Surrogate-model predictions

Q: What does ML-hybrid DFT (HSE06) give for Si on Ga's site next to interstitial Mn in wurtzite GaN (P63mc) (remark: shallow levels aren't counted)?
A: The (4+/3+) transition level above the valence band is 0.06 eV.